Si<sub>14</sub>H<sub>13</sub>FO<sub>4</sub> [Pc] was studied in ML-r2SCAN+rVV10 shifted to the HSE06 gap, where its birefringence Δn at long wavelengths equals 0.15.
Within ML-r2SCAN, a (10-10) slab of barium magnesium fluoride (Ba<sub>2</sub>MgF<sub>6</sub>) [P-3m1] is found to have an occupied surface-state energy relative to the VBM of 0.24 eV.
Within ML-r2SCAN, calcium nickel silver silicide (Ca<sub>2</sub>Ni<sub>3</sub>AgSi<sub>4</sub>) [P-4m2] is found to have a lowest bare plasma energy over all polarisations of 3.8 eV.
gold vanadium fluoride (Au<sub>2</sub>VF<sub>6</sub>) [P2<sub>1</sub>/c] was studied in ML-r2SCAN, where its cell volume per atom equals 15 Å^3/atom.
the Mn-Pd-Pt compound MnPdPt<sub>2</sub> [P4/mmm] was studied in ML-r2SCAN, where its lowest bare plasma energy over all polarisations equals 6.0 eV.
La<sub>4</sub>Th<sub>4</sub>BiSbRu<sub>2</sub> [R-3] was studied in ML-r2SCAN, where its L* (CIELAB colour) equals 77.
Within ML-r2SCAN, CdNaAsO<sub>4</sub> [Fmm2] is found to have a reflectivity below the band gap of 0.08.
cadmium beryllium selenide (CdBe<sub>2</sub>Se<sub>3</sub>) [Cc] was studied in ML-r2SCAN+rVV10, where its magnetic moment per atom equals 0.00 μB/atom.
vanadium mercury boride (V<sub>9</sub>Hg<sub>2</sub>B<sub>16</sub>) [R-3m] was studied in ML-r2SCAN, where its DOS(E<sub>F</sub>) equals 0.36 per eV per atom.
the Sr-Ga-Al compound Sr<sub>3</sub>Ga<sub>2</sub>Al<sub>4</sub> [C2/m] was studied in ML-r2SCAN, where its fraction of incident sunlight absorbed by an opaque specimen equals 48 %.
Within ML-r2SCAN+rVV10, Bi<sub>6</sub>Tl<sub>5</sub>GdTe<sub>4</sub>I<sub>18</sub> [Pc] is found to have an effective mass of holes in the c direction of 1.2 m₀.
the Ta-Rh-Sn compound Ta<sub>4</sub>Rh<sub>5</sub>Sn<sub>5</sub> [I-4] (at 300 K) was studied in ML-r2SCAN, where its 100 × κ<sub>C</sub>/(κ<sub>P</sub> + κ<sub>C</sub>) equals 2.